Estimated by a model fitted to DFT

{"compound": "K3As(0001) (P63/mmc)/SrZnO2(001) (Pnma)", "method": "estimated r2SCAN+rVV10", "separation work [J/m2]": 0.52}
{"compound": "B-terminated MoB2(0001)/Pb(001) interface", "method": "estimated r2SCAN+rVV10", "remark": "this method has passed no lab check, and failed one on pairs that react", "ideal work of separation (W_sep) [J/m2]": 1.43}
{"compound": "P63/mmc Co(10-10) on P4/mmm MnIr(110)", "method": "estimated r2SCAN+rVV10", "separation work [J/m2]": 4.62}
{"compound": "Pt3Ge(101) (I4/mcm)/GaPO4(0001) (P3121)", "method": "estimated r2SCAN+rVV10", "remark": "this method failed a lab check: work of separation", "separation work [J/m2]": 1.64}
{"compound": "Ni(100) (Fm-3m)/BaZnOS(001) (Cmcm)", "method": "estimated r2SCAN+rVV10", "remark": "this method failed a lab check: work of separation", "separation work [J/m2]": 1.5}
{"compound": "HgCdTe2(100) (P-4m2) [zincblende (110)]/Bi2O2Se(101) (I4/mmm)", "method": "estimated r2SCAN+rVV10", "separation work [J/m2]": 0.3}
{"compound": "Pm-3m LaZn(111) on P42/mnm MgF2(101)", "method": "estimated r2SCAN+rVV10", "remark": "this method failed a lab check: work of separation", "separation work [J/m2]": 0.79}
{"compound": "NbN(10-10) (P-6m2)/FeSe2(010) (Pnnm)", "method": "estimated r2SCAN+rVV10", "remark": "this method failed a lab check: work of separation", "separation work [J/m2]": 0.48}